NaPbMnO4 (Imma, orthorhombic) / ML-r2SCAN+U+rVV10 and HSE06 / ε∞: 4.18
ordered Na0.4Li0.6ScTiO4 (C2/c, monoclinic) / ML-HSE06 / ε∞: 3.80
PbCO3 (R3m, rhombohedral) / ML-HSE06, on the structure from r2SCAN+rVV10 / high-frequency dielectric constant (HSE06): 3.72
Ca2Mn3O8 (C2/m, monoclinic) / ML-r2SCAN+U and HSE06 / ε∞: 4.88
Zn4In2Pd2Se4S5 (C2/c) / ML-r2SCAN / high-frequency dielectric constant ε∞ (r2SCAN): 8.3
BaMg2(SO3)2F2 (Cmcm, orthorhombic) / ML-r2SCAN / ε∞: 2.61
SrLaCrSnO6 (Pc, monoclinic) / ML-PBEsol / ε∞: 5.47
Ni4TiIrO8 (F-43m, cubic) / ML-HSE06 / ε∞: 5.61
La2WS2O4 (Cmc21, orthorhombic) / ML-HSE06 / ε∞: 4.98
Rb3TlSnWS7 (P21/m, monoclinic) / ML-HSE06 / ε∞: 4.08
Mg21Al2O24 (C2/m, monoclinic) / ML-HSE06 / ε∞: 2.92
B2AsP (P-4m2, tetragonal) / ML-HSE06 / ε∞: 8.5
H2PbO2 (P-1) / ML-r2SCANh / ε∞: 3.87
Ag2LuGaTe4 (I-4, tetragonal) / ML-r2SCAN and r2SCAN+rVV10 / ε∞: 8.1
BaMgNiF6 (P-31c, trigonal) / ML-r2SCAN+U and HSE06 / ε∞: 2.07
Na2Ti2O5 (P21/c, monoclinic) / ML-r2SCAN / ε∞: 3.65